Formula  Symmetry  System  Method  Remark  Result
amorphous Si0.69Y0.31O1.04N0.54  -  -  ML-r2SCAN+rVV10  a learned potential made the glass  density ρ 3.58 g/cc
β-In0.5Ga1.5O3/β-Al0.25In0.25Ga1.5O3 on β-In0.25Ga1.75O3(010)  -  -  an ML model of a dielectric-dependent hybrid + SOC  this method failed a lab check  VBM of the first layer relative to the second layer 0.00 eV
CdBr2(0001) (P63mc) [4H polytype] on Sr4P2O(001) (I4/mmm)  -  -  ML-r2SCAN+rVV10 with HSE06 band edges  -  VBM of the film relative to the substrate -3.42 eV
Rb2SrSnCl6  P1  -  ML-r2SCAN+rVV10  -  effective mass of holes 2.48 m_0
SrCaNi  Pnma  -  ML-r²SCAN  -  modulus of rigidity 13.5 GPa
PbMo4Re2Se2S6  P-1  -  ML-r²SCAN  -  effective mass of holes 1.75 m_0
tetragonal Ag2GaSbTe4  I-4  -  ML-r2SCAN+rVV10  -  formation energy per atom -0.11 eV/atom
monoclinic Zr10C9  C2/c  -  ML-r²SCAN  -  modulus of rigidity 159 GPa
TeO2(100) (P41212) on CdZnTe2(100) (P-4m2) [zincblende (110)]  -  -  ML-r2SCAN+rVV10 with HSE06 band edges  -  VBM of the film relative to the substrate -1.98 eV
amorphous Co2O3 on Ge  -  -  ML-r2SCAN with hybrid band edges  a learned potential made the glass; this method failed a lab check  electron injection barrier 1.23 eV
amorphous Co60La26Zr9Cr5  -  -  ML-r²SCAN  a learned potential made the glass; the modulus is about 15% above a fully relaxed glass's  elastic modulus 58 GPa
Cu2ZnSnSe4(100) (I-4) on MgAl2O4(100) (Fd-3m)  -  -  ML-r2SCAN+rVV10 with HSE06 band edges  -  VBM of the film relative to the substrate 3.86 eV
amorphous Mg46Te27Sn19Si8 oxide  -  -  ML-r²SCAN  a learned potential made the glass  static dielectric constant 12.4
orthorhombic barium difluoride  Pnma  O_{F}  ML-HSE06  further charges may be stable  (0/1−) thermodynamic transition level above the valence band edge 4.29 eV
orthorhombic LaIrO3  Pnma  neutral Va_{O}, O-rich limit  ML-r²SCAN  -  formation energy E_f 3.61 eV
hexagonal Ba2Rh12Si7  P-6  -  ML-r²SCAN  -  plasma energy 2.10 eV
cubic CuAl2Se4  Fd-3m  -  ML-r²SCAN  -  electron-phonon resistivity at 300 K 55 micro-ohm cm
a-SiO2/a-HfO2 heterostructure with a ternary oxide interlayer of 75 cation% C and 25 cation% Nb  -  -  ML-r²SCAN  a learned potential made the glass; this method failed a lab check; the HfO2 is largely crystalline  ΔVt -0.431 V
a-SiO2/a-HfO2 heterostructure with a ternary oxide interlayer of 75 cation% Be and 25 cation% Gd  -  -  ML-r²SCAN  a learned potential made the glass; this method failed a lab check; the HfO2 is largely crystalline  ΔVt -0.089 V
monoclinic Hf6Cr3B3Sb4  C2/m  -  ML-r2SCAN, quasi-harmonic to first order  -  mean linear thermal expansion coefficient at room temperature from r2SCAN 8.7 ppm/°C
triclinic TiTaO3Cl3  P-1  (110) slab  ML-r²SCAN  -  specific surface energy 0.15 J/m²
monoclinic Li2ScSnAs3  P2/m  -  ML-r²SCAN  -  predicted energy gap 0.04 eV
Ru3Pd on amorphous HfO2 with 2 O/nm² between them  -  -  ML-r²SCAN  a learned potential made the glass  unrelaxed Wad 2.01 J/m²
monoclinic CuTa5O12  C2/m  -  ML-r2SCAN+U  -  K0 217 GPa